- W<sub>2</sub>FeB<sub>6</sub> in P6<sub>3</sub>/mmc, hexagonal: ML-r2SCAN meta-GGA energy change from FM to the most stable non-FM ordering -13 meV per magnetic atom
- MoNb<sub>3</sub>Ni<sub>12</sub> in Im-3m, cubic: ML-r2SCAN meta-GGA energy change from FM to the most stable non-FM ordering 3 meV per magnetic atom
- VPO<sub>4</sub>F in Pmmn, orthorhombic: ML-r2SCAN+U+rVV10 energy change from FM to the most stable non-FM ordering -2 meV per magnetic atom
- Pr2Fe12Ni11Ag3As16 in P4/mmm: ML-r2SCAN meta-GGA (remark: 4f moments left out) energy change from FM to the most stable non-FM ordering -50 meV per magnetic atom